{"formula": "Ba2B2O5", "sg": "P21/c", "case": "at 300 K", "xc": "ML-DFT-r2SCAN", "κ_lat (c axis) [W/(m K)]": 1.4}
{"formula": "AsB₄O₇", "sg": "Cmcm, orthorhombic", "case": "for T = 300 K", "xc": "ML-r²SCAN+U", "κ_lat (c axis) [W/(m K)]": 21}
{"formula": "PdGa2Se4", "sg": "P21/c", "case": "at 300 K", "xc": "ML-r²SCAN+rVV10", "κ_lat (c axis) [W/(m K)]": 1.9}
{"formula": "CdMn₅Se₆ (cadmium manganese selenide)", "sg": "C2, monoclinic", "case": "for T = 300 K", "xc": "ML-DFT-r2SCAN", "κ_lat (c axis) [W/(m K)]": 4}
{"formula": "Tb₂Cu(SO₄)₂(PdO₃)₂", "sg": "P1̄, triclinic", "case": "for T = 300 K", "xc": "ML-DFT-r2SCAN", "κ_lat (c axis) [W/(m K)]": 2.5}
{"formula": "germanium disulphide", "sg": "P4₂/mnm, tetragonal", "case": "for T = 300 K", "xc": "ML-DFT-r2SCAN", "κ_lat (c axis) [W/(m K)]": 9}
{"formula": "Y₃WO₆(LaO₃)", "sg": "P1̄, triclinic", "case": "for T = 300 K", "xc": "ML-DFT-r2SCAN", "κ_lat (c axis) [W/(m K)]": 3.0}
{"formula": "C₁₇H₁₇N₃Zn", "sg": "C2/c, monoclinic", "case": "for T = 300 K", "xc": "ML-DFT-r2SCAN", "κ_lat (c axis) [W/(m K)]": 1.4}